A fitted model's guesses for possibly hypothetical materials (not first-principles results).

Within ML-r2SCAN+rVV10, non-crystalline Se55As24Ag21 (remark: a learned potential made the glass) is found to have a density of 5.6 g/cm^3.

non-crystalline Te34Ge30As29S7 was studied in ML-r2SCAN+rVV10 (remark: a learned potential made the glass), where its density equals 5.0 g/cm^3.

Within ML-r2SCAN+rVV10, amorphous Si57Mg30La13 oxide (remark: a learned potential made the glass) is found to have a density of 3.2 g/cm^3.

amorphous Sn54Al46 oxide was studied in ML-r2SCAN+rVV10 (remark: a learned potential made the glass), where its density equals 5.4 g/cm^3.

non-crystalline TiO2-WO3-Al2O3 (molar ratio 52.7:39.8:7.5) was studied in ML-r2SCAN+rVV10 (remark: a learned potential made the glass), where its density equals 4.7 g/cm^3.

amorphous Ta33Al36Cu18B13 was studied in ML-r²SCAN (remark: a learned potential made the glass), where its density equals 9.4 g/cm^3.

Within ML-r2SCAN+rVV10, non-crystalline SnO2-SiO2-In2O3-Al2O3 (molar ratio 56.3:28.7:10.9:4) (remark: a learned potential made the glass) is found to have a density of 5.4 g/cm^3.

Within ML-r²SCAN, a-Zr53Co26Ge11La10 (remark: a learned potential made the glass) is found to have a density of 7.0 g/cm^3.

Within ML-r2SCAN+rVV10, non-crystalline B2O3-BaO (molar ratio 75.4:24.6) (remark: a learned potential made the glass) is found to have a density of 2.8 g/cm^3.

Within ML-r2SCAN+rVV10, amorphous Zn33Si28In22Mg17 oxide (remark: a learned potential made the glass) is found to have a density of 4.5 g/cm^3.

non-crystalline SrO-MgO-Al2O3 (molar ratio 52.4:42.9:4.7) was studied in ML-r2SCAN+rVV10 (remark: a learned potential made the glass), where its density equals 3.9 g/cm^3.

non-crystalline SiO2-Al2O3-ZrO2-TiO2 (molar ratio 60:11.1:20:8.9) was studied in ML-r2SCAN+rVV10 (remark: a learned potential made the glass), where its density equals 3.0 g/cm^3.